Values estimated by a neural network for real and hypothetical materials (not first-principles results):

When a (102)-oriented surface of tetragonal Sr2CaNi2Rh [P4/mmm, tetragonal] is calculated with ML-DFT (r2SCAN), the H adsorption energy (r2SCAN) is -0.83 eV.